Q: What does ML-r²SCAN give for RuVTi2 in Fm-3m, No. 225?
A: The estimated band gap is 0.00 eV.

Q: What does ML-r²SCAN give for CrSc5Ge2Te6 in R3m, No. 160?
A: The estimated band gap is 0.00 eV.

Q: What does ML-r²SCAN give for Pt6Zr in P4/mmm, No. 123?
A: The estimated band gap is 0.00 eV.

Q: What does ML-r²SCAN give for Ca7Al2GaAg2Pd2 in P-4m2?
A: The estimated band gap is 0.00 eV.

Task: estimate the ML-r²SCAN result for Li3Cu2(AsO4)F4 in R3.
Answer: estimated band gap 1.60 eV

Q: What does ML-r²SCAN give for F2W2Si2C in C2/m?
A: The estimated band gap is 0.00 eV.

Q: What does ML-r2SCAN+rVV10 give for Ba4S5 in Immm, No. 71?
A: The estimated band gap is 2.01 eV.

Q: What does ML-rev-vdW-DF2 give for KVO2(SeO4)·3H2O in P21, No. 4?
A: The estimated band gap is 2.80 eV.

Task: estimate the ML-r²SCAN result for Li5CuF8 in R-3m.
Answer: estimated band gap 2.00 eV

Q: What does ML-r²SCAN give for GaAl4Sc3 in R-3m, No. 166?
A: The estimated band gap is 0.00 eV.

Task: estimate the ML-r²SCAN result for BeCN2 in P42/mmc.
Answer: estimated band gap 2.76 eV

Task: estimate the ML-r²SCAN result for HfNiP2Pd2 in P-1, No. 2.
Answer: estimated band gap 0.00 eV

Q: What does ML-r2SCAN+rVV10 give for Sn2RhCa in Cmcm, No. 63?
A: The estimated band gap is 0.00 eV.

Task: estimate the ML-r2SCAN+rVV10 result for SnAl3MnAs5 in P1, No. 1.
Answer: estimated band gap 1.14 eV

Task: estimate the ML-r²SCAN result for NiV3Zr2 in R-3m, No. 166.
Answer: estimated band gap 0.00 eV

Q: What does ML-r2SCAN+rVV10 give for Hg3Be2Fr10Se6S4 in P-1, No. 2?
A: The estimated band gap is 1.90 eV.